# Neural-network predictions for real and hypothetical materials (not first-principles results)

CsTaF6 (space group R-3) was studied in ML-r2SCAN meta-GGA, where its elastic shear modulus equals 6 GPa.